Machine-learning estimates, not calculations

The Ge_{Si}–Te_{Si} pair in 4H-SiC was studied in surrogate HSE06, where its pair binding energy (energy released on pairing) for E_F at the CBM equals -0.05 eV. The P_{W}–P_{W} pair in 2H-WSe₂ (P6₃/mmc, #194) was studied in estimated HSE06, where its pair binding energy (energy released on pairing) for P_{W}′ + P_{W}′ → (P_{W}–P_{W})′′ equals -0.28 eV. The P_{O}–Beᵢ pair in periclase (MgO) was studied in estimated HSE06, where its pair binding energy (energy released on pairing) for P_{O}′ + Beᵢ× → (P_{O}–Beᵢ)′ equals 0.7 eV. Within ML-predicted HSE06, the Cu_{Ga}–Zn_{Ga} pair in β-Ga₂O₃ (C2/m, #12) is found to have a pair binding energy (energy released on pairing) for Cu_{Ga}× + Zn_{Ga}× → (Cu_{Ga}–Zn_{Ga})× of 0.55 eV. The C_{N}–Kᵢ pair in wurtzite GaN (P6₃mc, #186) was studied in ML-estimated HSE06, where its pair binding energy (energy released on pairing) for E_F at midgap equals 0.67 eV. The Fe_{Zr}–Ga_{Hf} pair in ordered Hf₀.₅Zr₀.₅O₂ (Pc, #7) (atomically ordered alloy) was studied in ML-predicted HSE06, where its pair binding energy (energy released on pairing) for Fe_{Zr}′′′ + Ga_{Hf}′ → (Fe_{Zr}–Ga_{Hf})′′′′ equals -0.18 eV. Within surrogate HSE06, the Ge_{Al}–Liᵢ pair in sapphire (Al₂O₃) is found to have a pair binding energy (energy released on pairing) for Ge_{Al}′ + Liᵢ• → (Ge_{Al}–Liᵢ)× of 0.87 eV. The Ta_{Ga}–W_{In} pair in ZnGaInO₄ (P2/m, #10) (atomically ordered alloy) was studied in surrogate HSE06, where its pair binding energy (energy released on pairing) for Ta_{Ga}•• + W_{In}•• → (Ta_{Ga}–W_{In})•••• equals -0.92 eV.